In place of calculations or measurements, all entries below give a machine-learned model's estimate of what the named method would yield. Some random noise has been added.

The ML-DFT-r2SCAN data give the segregation energy for an extra Zr atom between lattice sites at the junction of a-HfO2 and Si3Ge(001) (remark: an idealized interface; a learned potential made the glass) as -1.53 eV.
Within the ML-DFT-r2SCAN approximation, the interface segregation energy (referenced to the dopant inside the semiconductor, negative if the best interface site attracts it) for substitutional Mg at the NiGe/Si(111) interface (remark: an idealized interface) takes the value about -2.58 eV.
The entry for one Te atom in place of a host Si atom at the interface between HfSi and SiGe(110) (remark: an idealized interface) records the ML-DFT-r2SCAN minimum segregation energy (interface minus semiconductor interior, at the most favourable site) as -2.13 eV.
Our ML-DFT-r2SCAN estimate of the minimum segregation energy (interface minus semiconductor interior, at the most favourable site) for an extra Hf atom between lattice sites at the interface that SiGe(100) forms with V3Si (A15) (remark: an idealized interface) is -3.0 eV.
The entry for an extra Mo atom between lattice sites at an interface site in the ReSi (relaxed from COD 4124670)/Si(111) stack (remark: an idealized interface) records the ML-DFT-r2SCAN best-site segregation energy as -2.2 eV.
Applied to one Ta atom in an interstitial position at the boundary between Si(100) and a film of HfRu (remark: an idealized interface), ML-DFT-r2SCAN gives the energy of segregation (dopant at the optimal interface site minus dopant in the semiconductor) as -2.0 eV.
Property: interfacial segregation energy; system: As on the Si sublattice at an interface site in the Pb (fcc)/SiGe(110) stack (remark: an idealized interface); ML-DFT-r2SCAN value: -1.1 eV.
Estimated dopant segregation energy for a substitutional S atom placed at the Al-on-Si(111) interface (remark: an idealized interface) (ML-DFT-r2SCAN): -1.7 eV.
Note that the ML-DFT-r2SCAN segregation energy (energy change on moving the dopant from inside the semiconductor to its most stable interface site) for the H interstitial where Zn meets Si(100) (remark: an idealized interface) is about -0.8 eV.
The ML-DFT-r2SCAN value of the bulk-to-interface transfer energy (dopant energy at the best interface site minus that in the semiconductor) for the Ag_i defect where YSn3 meets SiGe(100) (remark: an idealized interface) is -2.44 eV.
